Surrogate-model predictions

ML-predicted r2SCAN+rVV10 gives cubic Mo3Si(100)/cubic Ta3Al2C(100) a work of separation of 5.04 J/m².